Throughout this document, values are a machine-learned model's estimates of what the named functional would produce, not calculations or measurements. Some random noise has been added.

Our ML-predicted HSE06 estimate of the pair dissociation energy (energy needed to split the neutral pair into isolated neutral defects) for a defect pair in Ge (Fd-3m) with a substitutional Au atom next to Be at a site normally held by Ge is 0.71 eV.
At the ML-predicted HSE06 level, the pairing energy (isolated neutral defects minus neutral pair, positive if bound) for Si (Fd-3m) containing the F interstitial and Pd on a host lattice site as nearest neighbours is 1.2 eV.
For the Au interstitial in the first coordination shell of the F interstitial in silicon, the pair binding energy (energy of the isolated neutral defects minus that of the neutral pair) expected from ML-predicted HSE06 is 1.31 eV.
Based on ML-predicted HSE06, the cluster binding energy (isolated neutral vacancy and dopants minus the neutral cluster) for a single PBe2V defect in germanium is estimated at 2.42 eV.
If you need the capture energy (drop in energy on adding one neutral interstitial to the neutral cluster) for the Nb interstitial bound to the vacancy-dopant cluster Sb4V in Ge (Fd-3m), ML-predicted HSE06 gives 1.8 eV.
The ML-predicted HSE06 defect-defect binding energy for Cr at a site normally held by Ge paired with Mn at an interstitial site at nearest-neighbour distance in SiGe, ordered as zinc blende (the real alloy is random) (remark: all defects neutral) is about 2.4 eV.
The value we adopt for the ML-predicted HSE06 binding energy (energy released when two neutral defects form a neutral pair) of SiGe, ordered as zinc blende (the real alloy is random) with a single Bi atom replacing Si sitting right next to Sn at a site normally held by Si is 0.3 eV.
In ML-predicted HSE06, the neutral-pair binding energy (positive when the pair is more stable than its separate neutral parts) associated with substitutional H on the Si site and W occupying one Ge site in adjacent positions in the SiGe lattice is about 2.0 eV.
The ML-predicted HSE06 prediction for the pair dissociation energy (energy needed to split the neutral pair into isolated neutral defects) of one Nb atom in an interstitial position next to the Ni-on-Ge substitution in Ge (Fd-3m) is about 1.8 eV.
Next is an interstitial Ag atom in the first coordination shell of an extra Pd atom between lattice sites in silicon, where ML-predicted HSE06 puts the binding energy (separated minus paired, all defects neutral) at 1.0 eV.
Property: pair binding energy (neutral charge states, negative if unbound); system: the nearest-neighbour configuration of the Ta interstitial and interstitial Zn in SiGe; ML-predicted HSE06 value: 0.70 eV.
When Si (Fd-3m) containing interstitial Cl attached to the vacancy-centred Be3V cluster is treated with ML-predicted HSE06, the trap binding energy (last interstitial only, all species neutral, positive if trapped) is 5.5 eV.
Question: For SiGe (F-43m) with the Cu-on-Si substitution sitting right next to one Au atom in place of a host Si atom (remark: all defects neutral), what is the defect-defect binding energy in ML-predicted HSE06? Answer: 0.80 eV.
For S on the Si sublattice immediately neighbouring Sn on a host lattice site in Si (Fd-3m), we find the ML-predicted HSE06 association energy (energy released on pairing, with all species neutral) to be about 1.02 eV.
We consider the nearest-neighbour pair of a single P atom replacing Si and Pt occupying one Ge site in SiGe, ordered as zinc blende (the real alloy is random), for which the ML-predicted HSE06 neutral-pair binding energy is 1.8 eV.
For the neutral-pair binding energy of F substituting for Ge as a nearest neighbour of one Hf atom in place of a host Ge atom in Ge, ML-predicted HSE06 yields 2.9 eV.
The neutral complex binding energy that ML-predicted HSE06 assigns to one Fe atom in place of a host Ge atom directly beside Ni on the Si sublattice in SiGe, ordered as zinc blende (the real alloy is random) is 0.7 eV.
Applied to the Sn-on-Si substitution and an extra Cu atom between lattice sites on neighbouring sites in SiGe (F-43m), ML-predicted HSE06 gives the binding energy (cost of moving the two defects far apart, all species neutral) as 0.7 eV.
